Surrogate-model predictions

compound & symmetry & case & functional & remark & result \\
\hline
wurtzite ZnO & P63mc & N_O substitution beside Mg substituting for Zn & ML-predicted HSE06 & shallow levels aren't counted & transition level above valence band (0/-1) 1.56 eV \\
4H-SiC & - & single C vacancy in the first coordination shell of the P_Si substitutional defect & ML-estimated HSE06 & shallow levels aren't counted & transition level above valence band (0/-1) 2.29 eV \\
polar orthorhombic HfO2 & - & complex of a W_Hf substitution and a V_Hf vacancy & surrogate HSE06 & shallow levels aren't counted & position of the -4/-5 level above the VBM 5.43 eV \\
bixbyite Sc2O3 & - & Ta-on-Sc substitution and interstitial Be on neighbouring sites & ML-HSE06 & shallow levels aren't counted & energy of the +4/+2 transition above the valence band top 3.87 eV \\
anatase TiO2 & I41/amd & interstitial Cl atom immediately neighbouring Te substituting for O & surrogate HSE06 & shallow levels aren't counted & E(+1/0) − E_VBM 2.82 eV \\
wurtzite BeO & P63mc & Sr atom occupying a Be site beside a Mg atom occupying a Be site & ML-predicted HSE06 & shallow levels aren't counted & -2/-4 ionization level above the VBM 9.49 eV \\
alpha-Al2O3 & R-3c & As on O's site next to Nb on Al's site & ML-predicted HSE06 & shallow levels aren't counted & transition level above valence band (+2/+1) 2.08 eV \\
monoclinic ZrO2 & - & P on O's site next to Ta on Zr's site & ML-predicted HSE06 & shallow levels aren't counted & ε(+6/+4) referenced to the valence band edge 2.02 eV \\